Machine-learning estimates, not calculations

compound  symmetry  system  method  remark  result
molybdenite (MoS2)  P63/mmc  Mg on Mo's site next to Se on S's site  surrogate HSE06  -  binding energy for E_F pinned at the conduction band's bottom 0.01 eV
MgO  -  0 state of diffusing Cu interstitials, rock-salt  ML-predicted r2SCAN  -  diffusion barrier 0.3 eV
diamond (C)  -  Cl_C-C_i pair  estimated HSE06  -  binding energy with the Fermi level at the valence band's top 1.4 eV
hexagonal GeO2  -  Ta_Ge-H_i complex  surrogate HSE06  -  binding energy (attraction positive) for Ta_Ge(+1) + H_i(+1) → Ta_Ge–H_i(+2) -0.63 eV
alpha-SnO  P4/nmm  one Na atom in an interstitial position immediately neighbouring a single In atom replacing Sn  surrogate HSE06  -  pair binding energy at total charge 0 0.31 eV
β-Ga2O3  C2/m  complex of beryllium on the gallium site and an extra, interstitial carbon atom  estimated HSE06  shallow levels aren't counted  +2/+1 charge-state transition energy above the VBM 0.68 eV
monoclinic ZrO2  -  1NN complex of one F atom in place of a host O atom with Zn substituting for Zr  ML-predicted HSE06  -  binding energy in the neutral charge state 4.55 eV
zircon, ZrSiO4  -  missing oxygen atom beside tellurium at an oxygen site  estimated HSE06  -  charge-conserving binding energy for Te_O(+2) + v_O(+2) → Te_O–v_O(+4) 0.07 eV
diamond-cubic Ge  Fd-3m  K_i defect as a nearest neighbour of H at an interstitial site  ML-estimated HSE06  shallow levels aren't counted  energy of the +2/0 transition above the valence band top 0.04 eV
wurtzite GaN  -  complex of a single Be atom replacing Ga and the Cu_i defect at nearest-neighbour separation  ML-predicted HSE06  -  binding energy of the 0 complex 1.38 eV
hafnon, HfSiO4  -  1NN complex of an extra Co atom between lattice sites with an interstitial Hf atom  ML-HSE06  -  binding energy for Co_i(+2) + Hf_i(+4) → Co_i–Hf_i(+6) -2.03 eV
fluorite CaF2  -  cadmium substituting for calcium paired with a tin atom occupying a calcium site  ML-HSE06  -  binding energy, neutral complex from neutral partners 0.28 eV